Formula, Space group, System, Method, Remark, Result
AgFe4F14, P21/c, -, ML-r²SCAN+U+rVV10, -, G 30.1 GPa
Zr(0001)/B₂O₃(011̄1) stack, -, -, ML-r²SCAN+rVV10 with HSE06 band edges, -, φ_Bn 3.11 eV
Mg₀.₈Al₀.₂O₁.₁ in contact with 4H-SiC, -, -, ML-r²SCAN with hybrid band edges, a learned potential made the glass; this method failed a lab check, electron barrier height 0.13 eV
cubic YH₂(110)/rhombohedral CaCN₂(011̄2) interface, -, -, ML-r²SCAN+rVV10, this method failed a lab check, work of separation per unit area 0.78 J/m²
Cd0.5Mg0.5S0.625Te0.375/In0.625Al0.375As0.6875Sb0.3125 on GaSb(001), -, -, ML-HSE06 with spin–orbit coupling, this method failed a lab check, conduction band offset ΔE_c (positive if lower in the first layer) -0.29 eV
Zn(0001)/CoSi(001) stack, -, -, ML-r²SCAN+rVV10, this method failed a lab check, interface separation energy 2.02 J/m²
Ba₂₂B₂Te₇Br₁₄O₃₂, No. 4, -, ML-r²SCAN+rVV10, -, electron effective mass m* 4.7 m_0
Hf₂Ga₂SiHg₄S₉, No. 1, "neutral point defect V_S, under sulfur-rich conditions", ML-r²SCAN+rVV10, -, formation energy 2.34 eV
"junction between KNbO₃ and SrHfₓSn₁₋ₓO₃ (x = 0.5), strained to SrTiO₃ (001)", -, -, an ML model of a dielectric-dependent hybrid with spin–orbit coupling, this method failed a lab check, conduction band offset ΔE_c (positive if lower in the first layer) 3.51 eV
Fe(110)/B-ended ReB₂(0001) stack, -, -, ML-r²SCAN+rVV10, this method failed a lab check, interface separation energy 4.22 J/m²
α-BiTaO₄(110)/cubic CaS(100) heterojunction, -, -, ML-r²SCAN+rVV10 with HSE06 band edges, -, valence band offset ΔE_v (positive if lower in the substrate) -1.73 eV
La₃Cu₁₁, No. 38, -, "ML-r²SCAN, quasi-harmonic to first order", -, mean linear thermal expansion coefficient at room temperature from r2SCAN 15.5 ppm/K